Wherever a method is named below, the value is a machine-learned estimate of what it would give, not a calculation or measurement. Some random noise has been added.

Within the ML-estimated r2SCAN approximation, the best-site segregation energy for an interstitial H atom at the NbIr (relaxed from COD 2310164)/SiGe(001) interface (remark: an idealized interface) takes the value -1.3 eV.
The ML-estimated r2SCAN prediction for the segregation energy of an extra Sc atom between lattice sites at an interface site in the Mg/SiGe(001) stack (remark: an idealized interface) is -2.05 eV.
In this work, the segregation energy (minimum dopant energy over interface sites minus its energy within the semiconductor) for one P atom in place of a host Si atom at the interface that Si(111) forms with WC (WC type) (remark: an idealized interface) at the ML-estimated r2SCAN level is -0.87 eV.
For Ga (α-gallium) on SiGe(110) with Na at an interstitial site at the interface (remark: an idealized interface), we find the ML-estimated r2SCAN segregation energy (final minus initial energy as the dopant leaves the semiconductor interior for the best interface site) to be -1.73 eV.
Checked the ML-estimated r2SCAN dopant segregation energy (positive if the dopant prefers the semiconductor interior to every interface site) for one S atom in place of a host Si atom in the interfacial region of CuZn/Si(111) (remark: an idealized interface) and got -1.78 eV.
We consider substitutional Bi at the interface that Ge(110) forms with Hf (remark: an idealized interface), for which the ML-estimated r2SCAN segregation energy per atom (most stable interface position minus a position inside the semiconductor) is about -0.97 eV.
Applied to substitutional N on the Si site in the interfacial region of NiAl/Si(110) (remark: an idealized interface), ML-estimated r2SCAN gives the segregation energy (dopant energy at the best interface site minus that inside the semiconductor) as -2.2 eV.
ML-estimated r2SCAN best-site segregation energy (interface minus semiconductor interior) for N on the Si sublattice at the buried interface of Pt3Si (cementite type)-covered SiGe(001) (remark: an idealized interface): -1.39 eV.
For the segregation energy per dopant atom of the V2B3/Si(001) heterointerface hosting the Sn-on-Si substitution (remark: an idealized interface), ML-estimated r2SCAN yields -1.0 eV.
The segregation energy per atom (most stable interface position minus a position inside the semiconductor) for Al at an interstitial site at the interface of Si(110) with an overlayer of TiCu2Al (relaxed from COD 1541231) (remark: an idealized interface), according to ML-estimated r2SCAN, is -2.3 eV.
Density functional theory with ML-estimated r2SCAN puts the segregation energy per dopant atom for an extra Fe atom between lattice sites at the boundary between Si(001) and a film of Hf2Ni (remark: an idealized interface) at -2.25 eV.
For reference, the ML-estimated r2SCAN interfacial segregation energy (energy at the preferred interface site, taking the semiconductor interior as zero) for interstitial W at the junction of Ru and Si(111) (remark: an idealized interface) is about -2.27 eV.
Evaluating the segregation energy per atom (most stable interface position minus a position inside the semiconductor) for a single Hf interstitial at the interface that Si(110) forms with Ta (remark: an idealized interface) with ML-estimated r2SCAN gives -3.2 eV.
The minimum segregation energy (interface minus semiconductor interior, at the most favourable site) obtained with ML-estimated r2SCAN for IrSn2 on Si(110) with a single Mo interstitial at the interface (remark: an idealized interface) is -1.8 eV.
Property: dopant segregation energy; system: an interface between Mo (bcc) and Si(110) containing one Bi atom in place of a host Si atom (remark: an idealized interface); ML-estimated r2SCAN value: -0.83 eV.
ML-estimated r2SCAN | the Lu3Si5 (AlB2 type with ordered vacancies)/Ge(110) interface with a single Sc interstitial (remark: an idealized interface) | interfacial dopant segregation energy | about -1.91 eV
Entry for the Er/Si(001) interface with interstitial N (remark: an idealized interface): ML-estimated r2SCAN best-site segregation energy = about -3.6 eV.
